Machine-learning estimates, not calculations

crystal, method, remark, work of separation W_sep [J/m²]
N-terminated MoN(11−20) (δ-MoN type) with a Ca(111) overlayer, estimated r2SCAN+rVV10, "this method has passed no lab check, and failed one on pairs that react", 2.64
LaInO3(100) (orthorhombic perovskite type) with a Co(0001) overlayer, estimated r2SCAN+rVV10, this method failed a lab check: a work of adhesion's change between two substrates, 1.85
cubic Ti3AlN(110) on top of tetragonal TiAl(110), estimated r2SCAN+rVV10, -, 3.42
Fm-3m TaC(100) on P4/nmm ThOSe(001), estimated r2SCAN+rVV10, this method failed a lab check: work of separation, 0.68